Estimates for ideal, clean interfaces

Formula	Functional	Remark	Work of interfacial separation [J/m²]
I4/mmm WSi2(001) on Fd-3m NdMg2(111)	estimated r2SCAN+rVV10	-	3.16
cubic TmAu (111)/rhombohedral Sb2TeSe2 (0001)	estimated r2SCAN+rVV10	this method failed a lab check: work of separation	1.84